Estimated by a model fitted to DFT

diamond cubic Si (Fd-3m), Au on Si's site next to vanadium (V, which isn't a vacancy) on Si's site; estimated HSE (remark: shallow levels aren't counted); (0/−) level's depth below the conduction band minimum: 0.4 eV